Note: every value here is a machine-learned estimate of the named method's result; none was calculated or measured. Some random noise has been added.

Estimated binding energy for C at an interstitial site and interstitial C on neighbouring sites in BN (F-43m) (remark: all defects neutral) (ML-estimated HSE06): 3.4 eV.
In this work, the pairwise binding energy for substitutional N on the O site and one N atom in place of a host O atom on neighbouring sites in Al2O3 (R-3c) (remark: all defects neutral) at the ML-estimated HSE06 level is about -0.70 eV.
The defect-pair binding energy that ML-estimated HSE06 assigns to the nearest-neighbour configuration of one C atom in place of a host Si atom and Fe at a site normally held by N in orthorhombic Si2N2O (remark: all defects neutral) is 2.7 eV.
Within ML-estimated HSE06, the neutral binding energy (referenced to the two isolated neutral defects, positive if pairing is favoured) for interstitial Cr next to a single Ba atom replacing Cd in CdTe (F-43m) comes to 0.8 eV.
Question: For the Zn_W substitutional defect and the Si-on-S substitution in adjacent positions in the bulk 2H-WS2 lattice, what is the binding energy (drop in energy from two distant neutral defects to one neutral pair) in ML-estimated HSE06? Answer: 1.21 eV.
For a system consisting of a defect pair in zinc-blende ZnS with Ti on the Zn sublattice next to Zr at an interstitial site, the ML-estimated HSE06 neutral-pair binding energy is about 1.4 eV.
This section concerns cubic BN containing an extra Ag atom between lattice sites and an extra S atom between lattice sites as nearest neighbours, whose binding energy (separated minus paired, all defects neutral) in ML-estimated HSE06 is 4.69 eV.
Modelling a pair of adjacent defects in rutile TiO2 comprising one Na atom in an interstitial position and a vacancy left by a missing Ti atom with ML-estimated HSE06, one finds that the defect-pair binding energy (all species neutral, positive for attraction) is 5.3 eV.
In the case of a complex of the Mo interstitial and the B_i defect at nearest-neighbour separation in LaAlO3 (R-3c) (remark: all defects neutral), the defect-pair binding energy from ML-estimated HSE06 is about 1.88 eV.
This section concerns Si occupying one S site adjacent to an adsorbed Ta atom in monolayer WS2, whose binding energy (energy released when two neutral defects form a neutral pair) in ML-estimated HSE06 is 1.3 eV.
System: P occupying one O site and a single Sn vacancy on neighbouring sites in SnO (P4/nmm); functional: ML-estimated HSE06; neutral binding energy (referenced to the two isolated neutral defects, positive if pairing is favoured): about 1.25 eV.
In this work, the pair binding energy (neutral charge states, negative if unbound) for a single Ru atom replacing Sc adjacent to the Bi_O substitutional defect in Sc2O3 at the ML-estimated HSE06 level is 2.0 eV.
For the neutral-state binding energy of the Sc interstitial as a nearest neighbour of a single Bi atom replacing P in GaP, ML-estimated HSE06 yields 0.1 eV.
As for Li at an interstitial site and Bi at a site normally held by Te side by side in ZnTe (F-43m) (remark: all defects neutral), the defect-defect binding energy with ML-estimated HSE06 comes out at 2.4 eV.
The neutral-pair binding energy (positive when the pair is more stable than its separate neutral parts) obtained with ML-estimated HSE06 for an extra Li atom between lattice sites directly beside one Pd atom in an interstitial position in monoclinic ZrO2 is 0.9 eV.
System: one Li atom in an interstitial position paired with Cu at an interstitial site at nearest-neighbour distance in AlAs (remark: all defects neutral); functional: ML-estimated HSE06; defect-defect binding energy: about 0.7 eV.
Density functional theory with ML-estimated HSE06 puts the pair binding energy (energy of the isolated neutral defects minus that of the neutral pair) for one Ca atom in place of a host Al atom directly beside the Bi-on-As substitution in AlAs (F-43m) at 0.1 eV.
Note that the ML-estimated HSE06 defect-pair binding energy for the Ga-on-In substitution in the first coordination shell of Ba at a site normally held by In in bixbyite In2O3 (remark: all defects neutral) is 0.2 eV.
